Machine-learning estimates, not calculations

The Na-Be pair (Na_Zr–Be_Zr) in ordered Hf0.5Zr0.5O2 (space group Pc, No. 7) (atomically ordered alloy) was studied in ML-estimated HSE06 (remark: shallow levels aren't counted), where its transition level above valence band (-3/-5) equals 2.31 eV.

Within estimated HSE06, F on O's site next to interstitial K in α-quartz SiO2 (space group P3221) (remark: shallow levels aren't counted) is found to have a transition level above valence band (+2/0) of 3.86 eV.

Within ML-HSE06, a vacancy of As next to interstitial Fe in zinc-blende GaAs (space group F-43m) (remark: shallow levels aren't counted) is found to have a transition level above valence band (+1/0) of 0.52 eV.

The Cu-Mn pair (Cu_i–Mn_Ga) in monoclinic gallium sesquioxide was studied in ML-estimated HSE06 (remark: shallow levels aren't counted), where its transition level above valence band (+2/+1) equals 1.68 eV.

Within surrogate HSE06, the N-Mn pair (N_O–Mn_Sc) in cubic scandium sesquioxide (space group Ia-3, No. 206) (remark: shallow levels aren't counted) is found to have a transition level above valence band (+3/+2) of 1.69 eV.

The Sb-Hf pair (Sb_Al–Hf_Al) in alpha-aluminum(III) oxide was studied in ML-HSE06 (remark: shallow levels aren't counted), where its transition level above valence band (+3/+1) equals 3.85 eV.

Within ML-predicted HSE06, the Y-Al pair (Y_Si–Al_Si) in hafnium(IV) silicate (space group I41/amd, No. 141) (remark: shallow levels aren't counted) is found to have a transition level above valence band (+2/+1) of 0.15 eV.

The Na-Li pair (Na_i–Li_Ge) in argutite (germanium(IV) oxide) was studied in ML-predicted HSE06 (remark: shallow levels aren't counted), where its transition level above valence band (+2/+1) equals 0.09 eV.